Estimated by a model fitted to DFT

compound & theory & remark & work of separation [J/m²] \\
\hline
Cmcm LaRh(010) on P4/mbm V3B2(110) & estimated r²SCAN+rVV10 & - & 2.86 \\
R$\bar{3}$c Zr$_3$O(10$\bar{1}$1)/Pmmn RuB$_2$(100) & estimated r²SCAN+rVV10 & - & 4.27 \\
Im$\bar{3}$m Ta(110)/P2$_1$/c La$_2$Si$_2$O$_7$(011) & estimated r²SCAN+rVV10 & this method failed a lab check: work of separation & 0.96 \\
P63/mmc TaS2(0001) on Fm-3m BaO(100) & estimated r²SCAN+rVV10 & this method failed a lab check: work of separation & 0.68 \\
F-43m CuI(100) on I4/mmm BaO2(001) & estimated r²SCAN+rVV10 & - & 0.37 \\
Pm$\bar{3}$n Cr$_3$Si(110)/Pm$\bar{3}$m TbZn(111) & estimated r²SCAN+rVV10 & - & 3.88 \\
Cmcm ZrSi(001) on P21/c TaON(111) & estimated r²SCAN+rVV10 & this method failed a lab check: work of separation & 1.95 \\
P42/mnm SnO2(100) on Immm RbO(011) & estimated r²SCAN+rVV10 & - & 0.64 \\
Fm$\bar{3}$m Pb(111)/P6$_3$/mmc Ti$_3$Al(10$\bar{1}$0) & estimated r²SCAN+rVV10 & - & 2.3 \\
Cmcm Y$_3$Ge$_4$(001)/Fm$\bar{3}$m PtIn$_2$(111) & estimated r²SCAN+rVV10 & - & 1.69 \\
Fm$\bar{3}$m VH$_2$(111)/Fm$\bar{3}$m Cu(100) & estimated r²SCAN+rVV10 & - & 2.6 \\
MgF$_2$(100) covered by Sn(100) & estimated r²SCAN+rVV10 & this method failed a lab check: a work of adhesion's change between two substrates & 0.27 \\
Pnma Ir$_2$Si(010)/Pnnm In$_4$Te$_3$(010) & estimated r²SCAN+rVV10 & this method failed a lab check: work of separation & 1.1 \\
Zr(0001) on Ta-ended TaN(0001) (ε-TaN structure) & estimated r²SCAN+rVV10 & this method has passed no lab check, and failed one on pairs that react & 4.74 \\
Fm-3m Ar(100) on C2/m Al2O3(100) & estimated r²SCAN+rVV10 & - & 0.17 \\
Pna2$_1$ ZnGeN$_2$(100)/F$\bar{4}$3m SiC(111)A & estimated r²SCAN+rVV10 & - & 3.52 \\
P$\bar{3}$m1 AgScSe$_2$(10$\bar{1}$0)/Pmn2$_1$ Cu$_2$MgSiSe$_4$(010) & estimated r²SCAN+rVV10 & - & 0.65 \\
P6/mmm TaB2(0001) on Fd-3m ZrMo2(111) & estimated r²SCAN+rVV10 & - & 6.6 \\
Cr(110) on ReB2(10−10) (rhenium diboride structure) & estimated r²SCAN+rVV10 & this method has passed no lab check, and failed one on pairs that react & 5.34 \\
Fd$\bar{3}$m Bi$_2$Ir$_2$O$_7$(110)/P4/nmm LaCuOSe(102) & estimated r²SCAN+rVV10 & this method failed a lab check: work of separation & 1.42 \\
I4$_1$md NbP(001)/Fd$\bar{3}$m LaNi$_2$(110) & estimated r²SCAN+rVV10 & - & 3.33 \\
Cmcm Zr$_3$AlN(010)/Pnnm PtGe$_2$(101) & estimated r²SCAN+rVV10 & - & 3.87 \\
R-3c Ga2O3(0001) on I4/mmm Sr4P2O(101) & estimated r²SCAN+rVV10 & - & 2.08 \\
Fm$\bar{3}$m LiCl(100)/Pc Ag$_2$ZnSiO$_4$(010) & estimated r²SCAN+rVV10 & - & 0.64 \\
Fm$\bar{3}$m LaH$_2$(110)/Pm$\bar{3}$m ScF$_3$(110) & estimated r²SCAN+rVV10 & this method failed a lab check: work of separation & 0.9 \\
La(001) on RuB2(210) (ruthenium diboride structure) & estimated r²SCAN+rVV10 & this method has passed no lab check, and failed one on pairs that react & 3.07 \\
Fm$\bar{3}$m Co$_2$MnSi(111)/P6$_3$/mmc InGaO$_3$(0001) & estimated r²SCAN+rVV10 & this method failed a lab check: work of separation & 2.18 \\
P4$_2$/mnm SnO$_2$(110)/C2/c LaNbO$_4$(110) & estimated r²SCAN+rVV10 & - & 0.84 \\
In(101) on V2O5(001) (shcherbinaite structure) & estimated r²SCAN+rVV10 & this method failed a lab check: a work of adhesion's change between two substrates & 0.85 \\
Nb(110) on Ca-ended CaZrO3(010) (orthorhombic perovskite structure) & estimated r²SCAN+rVV10 & this method failed a lab check: a work of adhesion's change between two substrates & 1.44 \\
R$\bar{3}$c InBO$_3$(10$\bar{1}$4)/P4/nmm Ba$_2$OTe(001) & estimated r²SCAN+rVV10 & - & 0.77 \\
P2$_1$3 PtAl(100)/C2/m NbAs$_2$(20$\bar{1}$) & estimated r²SCAN+rVV10 & - & 2.05 \\